Every entry in this file is a machine-learned estimate of what the listed functional would return, not a calculated or measured result. Some random noise has been added.

The estimated r2SCAN+rVV10 prediction for the relaxed interfacial work of separation of the Ir(111)/OsB2(210) (ruthenium diboride structure) junction incorporating 6.3e14 N atoms per square centimetre (remark: this method has passed no lab check, and failed one on pairs that react) is 2.9 J/m2.
For the association energy (energy released on pairing, with all species neutral) of an extra Ti atom between lattice sites paired with Y substituting for Si at nearest-neighbour distance in ZrSiO4 (I41/amd), estimated HSE06 yields about 7.16 eV.
The estimated HSE06 number for the pair binding energy (neutral charge states, negative if unbound) of a single Ru interstitial adjacent to a vacancy left by a missing N atom in BN (P63/mmc) is 5.38 eV.
The table lists the estimated r2SCAN relaxed adhesion energy (work per area to split the interface, minimized over which surface keeps the impurity) for the interface between Cu3Au(111) and rutile-type TiO2(110) containing C at an areal density of 3.1 nm^-2 (remark: not checked against measurements) as 1.02 J/m2.
For reference, the estimated r2SCAN impurity-modified work of separation for NiAl(110) in contact with β-YF3-type YF3(010) across an interface containing Cr at 1/2 monolayer coverage (remark: not checked against measurements) is 0.7 J/m2.
The estimated HSE06 capture energy (drop in energy on adding one neutral interstitial to the neutral cluster) for a monovacancy with three B substituted in its first shell in silicon after capturing an extra vanadium atom between lattice sites is 3.7 eV.
The estimated r2SCAN+rVV10 work of separation after relaxation for Ir(111) bonded to rutile-type RuO2(101) with 10.3 atoms/nm² of Si in between (remark: this method has passed no lab check, and failed one on pairs that react) is 3.49 J/m2.
With exchange and correlation described by estimated HSE06, the trapping energy (energy released when the neutral cluster binds one more neutral interstitial) for an interstitial Sc atom trapped by the CV cluster in Si (Fd-3m) is about 5.1 eV.
We consider the TiAl(101)-on-Pd-ended PdCoO2(0001) (delafossite structure) interface carrying C at a coverage of 1/3 ML (remark: not checked against measurements), for which the estimated r2SCAN work of adhesion (energy per area to part the interface into relaxed surfaces, leaving the impurity where the energy is lower) is 4.1 J/m².
The value we adopt for the estimated HSE06 trap binding energy (last interstitial only, all species neutral, positive if trapped) of interstitial Fe bound to a single Sn3V defect in silicon is 2.1 eV.
The estimated r2SCAN+rVV10 data give the relaxed separation work for the Pt(111)/corundum-type In2O3(11-20) interface after the addition of a sheet density of 4.4e14 N atoms per cm² (remark: this method failed a lab check: a work of adhesion's change between two substrates) as about 0.8 J/m2.
System: a single N atom replacing O adjacent to substitutional Ru on the Al site in α-Al2O3; functional: estimated HSE06; neutral binding energy (referenced to the two isolated neutral defects, positive if pairing is favoured): about 1.21 eV.
Property: bulk-to-interface transfer energy (dopant energy at the best interface site minus that in the semiconductor); system: S at a site normally held by Si placed at the Pd3B-on-Si(001) interface (remark: an idealized interface); estimated r2SCAN value: -2.40 eV.
With exchange and correlation described by estimated r2SCAN, the work of separation for a film of TiAl(101) on HfO2(111) (baddeleyite structure) with an amount of Mn equivalent to 0.79 ML at the interface (remark: not checked against measurements) is about 1.71 J/m².
The bulk-to-interface transfer energy (dopant energy at the best interface site minus that in the semiconductor) for S at a site normally held by Si at the interface that Si(111) forms with Li (bcc) (remark: an idealized interface), according to estimated r2SCAN, is -3.2 eV.
Density functional theory with estimated r2SCAN puts the work of adhesion (energy per area to part the interface into relaxed surfaces, leaving the impurity where the energy is lower) for a layer of Al(001) on a substrate of rock salt-type LiF(001) with 5.6e14 Mg atoms per square centimetre sandwiched between them (remark: not checked against measurements) at about 0.7 J/m².
This section concerns an extra Hf atom between lattice sites in the first coordination shell of a single Cr interstitial in SiGe, ordered as zinc blende (the real alloy is random), whose binding energy (energy released when two neutral defects form a neutral pair) in estimated HSE06 is 1.23 eV.
